# Estimates from a network trained on simulations for materials that may not exist (not simulated directly)

With ML-HSE06, we obtain for Mg substituting for Dy in Dy$_2$OS$_2$ [P2$_1$/c] (remark: further charges may be stable; 4f levels left out) a (0/-1) charge transition level below the CBM of 3.22 eV. With ML-r²SCAN, we obtain for W$_4$LaB$_4$ [P4$_2$/n] a figure of merit ρ$_{0λ}$ of 20.4 ×10⁻¹⁶ Ω m². Calculations on AlRhHf [Pnma] with ML-r²SCAN yield a lowest plasma frequency ω$_p$ of 2.85 eV. Calculations on NbLaO$_4$ [Cmc2$_1$] with ML-r²SCAN yield a largest longitudinal piezoelectric charge coefficient of 28.9 pC/N. Calculations on an interstitial Sc atom in Al$_2$HgF$_6$ [Fd$\bar{3}$m] with ML-r2SCAN+rVV10, against HSE06's band edges yield a trap depth of the deepest defect level, relative to the nearest band edge of 1.77 eV. Calculations on Ho2PdSi6 [Amm2] with ML-r²SCAN yield an ε$_2$^inter(0.75 eV) of 44.4. With ML-r²SCAN, we obtain for Co$_7$Mg$_4$Sb$_6$ [Im$\bar{3}$m] an E$_{form}$ (SOC) of -0.11 eV per atom. Calculations on Zn$_3$Au$_4$ [I4/mmm] with ML-r²SCAN yield a spectral reflectance R(λ) at 550 nm of 77.9 %.